ML estimates.

1. SrAlSb [Pnma]: ML-r2SCAN+rVV10 plasma frequency 0.90 eV
2. CAgZn2 [P4/mmm]: ML-r²SCAN plasma frequency 6.24 eV
3. Sn₆Mg₆Ca [No. 191]: ML-r²SCAN plasma frequency 4.88 eV
4. La3Y16Zn4Ga5 [Amm2]: ML-r²SCAN plasma frequency 1.39 eV
5. Sr₇ZrN₈ [No. 225]: ML-r²SCAN plasma frequency 1.74 eV
6. Pt₃IrAl₄Y₃ [No. 10]: ML-r²SCAN plasma frequency 3.91 eV
7. Rh₂Pt₂Ag₄Nb₃O₁₇ [No. 74]: ML-r²SCAN plasma frequency 0.98 eV
8. ZrMo4Si3 [I4/mcm]: ML-r²SCAN plasma frequency 2.75 eV
9. InIr₂Sr₈ [No. 12]: ML-r²SCAN plasma frequency 1.92 eV
10. CuRhSc [No. 62]: ML-r²SCAN plasma frequency 3.73 eV
11. SnCu₂ [No. 36]: ML-r²SCAN plasma frequency 5.91 eV
12. SrLa3In2 [Pmm2]: ML-r²SCAN plasma frequency 1.92 eV
13. Co7ZnAs2 [P4/mmm]: ML-r²SCAN plasma frequency 3.92 eV
14. IrScBiO₆ [No. 163]: ML-r²SCAN plasma frequency 1.04 eV
15. YRuNiAs [F-43m]: ML-r²SCAN plasma frequency 3.04 eV
16. SrY3Te4 [P63mc]: ML-r2SCAN+rVV10 plasma frequency 2.92 eV
17. Co3Rh4Pt [P4/mmm]: ML-r²SCAN plasma frequency 5.97 eV
18. Nb3Co2Au [P3m1]: ML-r²SCAN plasma energy in r2SCAN 2.86 eV
19. PtNb₅Mg₂B₂ [No. 127]: ML-r²SCAN plasma frequency 2.98 eV
20. Al₄GaFe₇ [No. 164]: ML-r²SCAN plasma frequency 5.07 eV
21. MgNb₇Zn₆P₆Ru₄ [No. 85]: ML-r²SCAN plasma frequency 2.34 eV
22. BiSn₂Zr₇Mg₂ [No. 65]: ML-r²SCAN plasma frequency 2.75 eV
23. Au₂La₆CN [No. 6]: ML-r²SCAN plasma frequency 2.04 eV
24. Ga₁₀RhCa₃ [No. 47]: ML-r²SCAN plasma frequency 4.01 eV
25. InNi₂Sr₆ [No. 71]: ML-r²SCAN plasma frequency 1.81 eV
26. Ga₅Ir₆Hf [No. 71]: ML-r²SCAN plasma frequency 4.47 eV
27. CaNiGe3 [Cmcm]: ML-r²SCAN plasma frequency 4.48 eV
28. Ca3La21Mn14Co2N40 [Pm]: ML-r²SCAN plasma frequency 0.93 eV
29. MoCoTi [No. 12]: ML-r²SCAN plasma frequency 3.23 eV
30. CuMo5Ga4 [P4/mmm]: ML-r²SCAN plasma frequency 4.84 eV
31. ZnCuTa₂ [No. 139]: ML-r²SCAN plasma frequency 5.51 eV
32. YCoAs2 [P4/nmm]: ML-r²SCAN plasma frequency 4.34 eV